La3Ti7ZnFe5Co3 (P1); ML-r²SCAN; intraband plasma frequency 2.00 eV
amorphous As28Ge7Se38Te27; ML-r2SCAN with HSE06's shift (remark: a learned potential made the glass; this method failed a lab check); predicted optical band gap (Tauc) 1.11 eV
CuGa2O4 (Fd-3m); ML-HSE06; E_form -1.54 eV atom⁻¹
CaNb2O6 (Pmc21), (110) surface; ML-r²SCAN; E_surf 1.02 J m-2